{"compound": "KBeTlZnCl₈", "space_group": "P312, trigonal", "method": "ML-r2SCAN+rVV10", "predicted VBM–CBM gap [eV]": 2.34}
{"compound": "NbMo₄Cr", "space_group": "P4/mmm, tetragonal", "system": "(111) slab", "method": "ML-RPBE", "RPBE ΔE_ads(*C) [eV]": 1.02}